To the reader: each result here is what a machine-learned model estimates the named functional would give, not a calculation or measurement. Some random noise has been added.

The relaxed work of adhesion that surrogate r2SCAN+rVV10 assigns to the tantalum(110)/tantalum pentoxide (100) (B-type pentoxide structure) stack with a sheet density of 1.2e15 Zr atoms per cm² between the layers (remark: this method failed a lab check: a work of adhesion's change between two substrates) is 2.73 J m-2.
Surrogate r2SCAN+rVV10 impurity-modified work of separation for an interface holding 13.1 Mn atoms per square nanometre between tantalum(110) and Ti-ended Ti2AlN(0001) (211 MAX structure) (remark: this method has passed no lab check, and failed one on pairs that react): 5.53 J m-2.
The surrogate r2SCAN+rVV10 separation energy per unit area (after relaxation, impurity kept on the side that minimizes the energy) for iridium(111) deposited over 11.2 atoms of S per square nanometre on lanthanum oxide (0001) (A-type sesquioxide structure) (remark: this method failed a lab check: a work of adhesion's change between two substrates) is 0.6 J m-2.
Here the work of separation (relaxed, with the impurity staying on whichever surface gives the lower energy) for iron(110) on Al-ended lithium aluminate (101) (γ-LiAlO2 structure) with a sheet density of 3.6e14 N atoms per cm² where the two meet (remark: not checked against measurements) is given by surrogate r2SCAN as 1.6 J m-2.
We consider palladium(001)/hafnium oxide (-111) (baddeleyite structure) with 0.89 ML of S between film and substrate (remark: this method failed a lab check: a work of adhesion's change between two substrates), for which the surrogate r2SCAN+rVV10 work of separation (relaxed separated slabs minus the joined interface, per unit area, with the impurity on its preferred side) is 0.5 J m-2.
The surrogate r2SCAN+rVV10 data give the relaxed separation work for the interface between platinum(111) and PtCoO2(01-12) (delafossite structure) containing a sheet density of 9.7e14 S atoms per cm² (remark: this method has passed no lab check, and failed one on pairs that react) as 1.1 J m-2.
If you need the relaxed film-substrate work of separation for an overlayer of cobalt(0001) on PdCoO2(01-12) (delafossite structure) with Cl at an areal density of 10.2 nm^-2 at the buried interface (remark: not checked against measurements), surrogate r2SCAN gives 0.29 J m-2.
For a layer of copper(111) on a substrate of Hf-ended hafnium diboride (0001) (aluminium diboride structure) with F at a coverage of 0.62 ML sandwiched between them (remark: this method has passed no lab check, and failed one on pairs that react), we find the surrogate r2SCAN+rVV10 work of separation (relaxed separated slabs minus the joined interface, per unit area, with the impurity on its preferred side) to be 0.4 J m-2.
In the case of the tin(100)/vanadium carbide (110) (rock salt structure) interface after the addition of 8.9 atoms/nm² of H (remark: this method has passed no lab check, and failed one on pairs that react), the relaxed separation energy per unit area from surrogate r2SCAN+rVV10 is 0.8 J m-2.
Method: surrogate r2SCAN+rVV10; property: relaxed separation energy per unit area; structure: the nickel(111)/ruthenium dioxide (110) (rutile structure) junction incorporating 12.8 atoms/nm² of F (remark: this method has passed no lab check, and failed one on pairs that react); value: 0.9 J m-2.
With exchange and correlation described by surrogate r2SCAN, the separation energy per unit area (after relaxation, impurity kept on the side that minimizes the energy) for nickel monoaluminide (110) in contact with tantalum hemicarbide (01-12) (anti-CdI2 structure) across an interface containing Cr at a coverage of 1/3 ML (remark: not checked against measurements) is 3.4 J m-2.
In surrogate r2SCAN, the relaxed interfacial work of separation associated with an overlayer of magnesium(0001) on Hf-ended strontium hafnate (101) (orthorhombic perovskite structure) with 9.8e14 C atoms per square centimetre at the buried interface (remark: not checked against measurements) is 0.6 J m-2.
For the work of separation (relaxed separated slabs minus the joined interface, per unit area, with the impurity on its preferred side) for tantalum(110) on aluminum fluoride (01-12) (rhombohedral trifluoride structure) with an amount of Cl equivalent to 1 ML where the two meet (remark: not checked against measurements), the surrogate r2SCAN value is about 0.3 J m-2.
For reference, the surrogate r2SCAN work of separation after relaxation for the Al3Sc(111)/titanium monosilicide (001) (FeB structure) stack with 9.2 atoms of Cl per square nanometre between the layers (remark: not checked against measurements) is 0.6 J m-2.
The surrogate r2SCAN functional places the separation energy per unit area (after relaxation, impurity kept on the side that minimizes the energy) for a layer of indium(101) on a substrate of tantalum nitride (110) (rock salt structure) with Cr at 3.7 atoms per nm² sandwiched between them (remark: not checked against measurements) at 2.2 J m-2.
The surrogate r2SCAN+rVV10 functional places the relaxed interfacial work of separation for indium(101) on tantalum pentoxide (111) (B-type pentoxide structure) with 11.0 F atoms per square nanometre where the two meet (remark: this method failed a lab check: a work of adhesion's change between two substrates) at 1.31 J m-2.
If you need the relaxed work of adhesion for the niobium(110)/lanthanum oxychloride (001) (matlockite structure) junction incorporating 8.9 atoms/nm² of Cl (remark: not checked against measurements), surrogate r2SCAN gives about 0.23 J m-2.
